Approximate values: calculated results with some random noise added.

The valence-band offset (HfO2 minus NaNO3) obtained with approximate r2SCAN+rVV10 with HSE06 band edges for a ferroelectric orthorhombic HfO2 (210)/rhombohedral NaNO3 (10-11) stack is about 0.76 eV.
[approximate r2SCAN+rVV10 with HSE06 band edges] The valence-band offset (SrZn2As2 minus MnTe) for P-3m1 SrZn2As2(0001) on P63/mmc MnTe(0001) is about 0.65 eV.
Note that the approximate r2SCAN+rVV10 with HSE06 band edges valence-band offset (InSb minus Cu2SnS3) for a cubic InSb (110)/monoclinic Cu2SnS3 (010) stack is 0.05 eV.
With the approximate r2SCAN+rVV10 with HSE06 band edges functional, the valence-band offset (BN minus KLaS2) for a c-BN (111)B/rhombohedral KLaS2 (0001) stack works out to 0.9 eV.
In the approximate r2SCAN+rVV10 with HSE06 band edges description of a tetragonal ZrO2 (001)/cubic ScF3 (100) stack, the valence-band offset (ZrO2 minus ScF3) is 1.52 eV.
Estimated valence-band offset (CaF2 minus Sb2Te2Se) for a fluorite CaF2 (111)/rhombohedral Sb2Te2Se (0001) stack (approximate r2SCAN+rVV10 with HSE06 band edges): -5.46 eV.
Going by approximate r2SCAN+rVV10 with HSE06 band edges, the valence-band offset (AgGaTe2 minus PbSe) for a chalcopyrite AgGaTe2 (110)/cubic PbSe (110) stack should be about -0.11 eV.
For the valence-band offset (TmN minus GaSb) for a rock-salt TmN (100)/cubic GaSb (110) stack (remark: 4f levels left out), the approximate r2SCAN+rVV10 with HSE06 band edges value is about -0.66 eV.
In approximate r2SCAN+rVV10 with HSE06 band edges, the valence-band offset (CuSbS2 minus SrNb2O6) associated with Pnma CuSbS2(001) on P21/c SrNb2O6(011) is 1.5 eV.
Turning to a defect chalcopyrite ZnAl2Te4 (100)/cubic TiPtSn (100) stack, the approximate r2SCAN+rVV10 with HSE06 band edges valence-band offset (ZnAl2Te4 minus TiPtSn) amounts to -0.47 eV.
The approximate r2SCAN+rVV10 with HSE06 band edges valence-band offset (Cu2ZnGeTe4 minus Cu2CdGeSe4) for a kesterite Cu2ZnGeTe4 (001)/tetragonal Cu2CdGeSe4 (001) stack is 0.5 eV.
Approximate r2SCAN+rVV10 with HSE06 band edges predicts the valence-band offset (InGaO3 minus PoO2) for a hexagonal InGaO3 (0001)/cubic PoO2 (111) stack to be about 0.47 eV.
With approximate r2SCAN+rVV10 with HSE06 band edges, the valence-band offset (GaAs minus GaP) for a cubic GaAs (110)/cubic GaP (110) stack is 0.3 eV.
